amorphous Ga77Sn23 oxide by ML-r2SCAN with HSE06's shift (remark: a learned potential made the glass; this method failed a lab check) => estimated Tauc gap energy E$_{T}$ 2.88 eV
Al1 La1 Zn3 in #221 by ML-r2SCAN meta-GGA => ω$_{p}$ 4.07 eV
P-3m1 Co2AlSi2(0001) on R-3c In5Cl9(01-12) by ML-r2SCAN+rVV10 (remark: this method failed a lab check) => work of separation (WoS) 0.39 J/m2
amorphous Zr84Hf16 oxide by ML-r2SCAN+rVV10 (remark: a learned potential made the glass) => modulus of elasticity 142 GPa
P1 Sb1 Sc3 in #59 by ML-r2SCAN meta-GGA => ΔH$_{f}$ -1.19 eV per atom
melt-quenched amorphous Ta$_{0.69}$Si$_{0.24}$Te$_{0.07}$O$_{2.345}$ by ML-r2SCAN meta-GGA (remark: a learned potential made the glass) => static dielectric constant ε$_{0}$ 13.4
amorphous Y0.8B0.2O1.5 on InGaAs2 by ML-r2SCAN with hybrid band edges (remark: a learned potential made the glass; this method failed a lab check) => conduction band offset (Y$_{0.8}$B$_{0.2}$O$_{1.5}$ minus InGaAs$_{2}$) 2.96 eV
Al1 Bi1 O3 in #54, neutral Al-site vacancy, Al-rich conditions by ML-r2SCAN meta-GGA => ΔE$_{f}$ 11.36 eV
Fe1 Mn6 O15 W2 in #64 by ML-r2SCAN+U => ΔH$_{f}$ -2.06 eV per atom
melt-quenched amorphous Ga$_{0.36}$Si$_{0.05}$Sb$_{0.15}$Se$_{0.44}$ by ML-HSE06 hybrid DFT (remark: a learned potential made the glass) => estimated bandgap energy with band tails omitted 2.02 eV
interface of GaSb with Hg$_{0.375}$Zn$_{0.625}$Se$_{0.625}$Te$_{0.375}$, coherently strained to (001)-oriented GaSb by ML-HSE06 + SOC (remark: this method failed a lab check) => hole barrier from GaSb into Hg$_{0.375}$Zn$_{0.625}$Se$_{0.625}$Te$_{0.375}$ 0.70 eV
melt-quenched amorphous Ge$_{0.1}$Sb$_{0.13}$Se$_{0.77}$ by an ML model of a learned potential => density (d) 4.47 g cm⁻³
Al1 O4 Sr1 V1 in #107 by ML-HSE06 hybrid DFT => electronic part of the relative permittivity (ε$_{el}$) 3.94
As1 Ca2 Ni4 P3 in #115 by ML-r2SCAN, quasi-harmonic to first order => α$_{V}$/3 at room temperature (r2SCAN) 14.4 ppm/K
orthorhombic GeS(100) grown on cubic ZnTe(100) by ML-r2SCAN+rVV10 with HSE06 band edges => hole barrier from GeS into ZnTe -0.52 eV
Pt(111) on PbF2(111) (fluorite structure) by ML-r2SCAN+rVV10 (remark: this method failed a lab check) => interfacial cleavage energy 0.78 J/m2
Fe3 Li5 O10 Ti2 in #144 by ML-r2SCAN+U => K$_{0}$ 134 GPa
melt-quenched amorphous ScSiSrO$_{x}$N$_{y}$ (Sc:Si:Sr = 53:43:4, O:N = 77:23) by ML-r2SCAN meta-GGA (remark: a learned potential made the glass) => energy of formation per atom -2.86 eV per atom
Ba2 O1 Ti2 in #12 by ML-r2SCAN meta-GGA => K$_{0}$ 29.5 GPa
double-layer Nb by ML-r2SCAN+rVV10 (remark: this method failed a lab check) => reversible work of separation per unit interface area 0.402 J/m2
melt-quenched amorphous SiLaAlO$_{x}$N$_{y}$ (Si:La:Al = 55:25:20, O:N = 76:24) by ML-HSE06 hybrid DFT (remark: a learned potential made the glass) => estimated bandgap with tail states 4.47 eV
melt-quenched amorphous GeO$_{x}$N$_{y}$ (O:N = 90:10) by an ML model of a learned potential => density (d) 3.38 g cm⁻³
BaSn3O4 in P21/c by ML-r2SCAN+rVV10 => ΔH$_{f}$ -1.87 eV per atom
B6 Ga1 O18 Sr6 Y1 in #148, Cu substitutional on Sr by ML-r2SCAN with HSE06 band edges (remark: further charges may be stable) => (-/0) defect level above the top of the valence band 3.23 eV